Li3ZrBe3 in I4mm; ML-DFT-r2SCAN; shear modulus μ 28.3 GPa
lanthanum sesquioxide in C2/m, evaluated at temperature T = 300 K; ML-DFT-r2SCAN; isotopically pure κph 2.47 W m-1 K-1
Ag2ZnGa in Fm-3m; ML-DFT-HSE06; estimated bandgap 0.00 eV
amorphous Co0.57B0.22Cr0.12Si0.09; ML-DFT-r2SCAN (remark: a learned potential made the glass; the modulus is about 15% above a fully relaxed glass's); elastic modulus 191 GPa
Y3Zr17CoSb4 in P3m1; ML-DFT-r2SCAN; shear modulus μ 47.6 GPa
In3Hf4ZrN8 in R-3m; ML-DFT-r2SCAN; ħω_p 3.58 eV
C10H14BrN3O2 in Cc; ML-r2SCAN+rVV10; effective mass of electrons 7.4 mₑ
orthorhombic Ta5B6(010) contact to cubic zinc selenide (110); ML-r2SCAN+rVV10 with HSE06 band edges (remark: this method failed a lab check); electron barrier height 0.50 eV